Estimates, from a fitted model

Inset: P-1 C8H4Br2INO; ML-estimated volume per atom = 14.91 Å³.
Specification: ML-estimated formation enthalpy of AuAs2, -0.04 eV/atom
At room temperature, Eu3Rh4Ge4 (I-43m) has an ML-estimated Debye θ of 224 kelvins.
pretty sure the ML-estimated band gap of Ge2Cl2O3 is 6.7 electron-volts